Just to confirm, the room-temperature ML-estimated conductivity effective mass of electrons of BiNa3S3 is 1.24 m₀.